Machine-learning estimates, not calculations

Calculations on an iodine atom occupying an oxygen site next to an extra, interstitial lithium atom in HfO2 [Pca21] with estimated HSE06 yield a binding energy (attraction positive) for I_O(-1) + Li_i(+1) → I_O–Li_i(0) of 0.64 eV.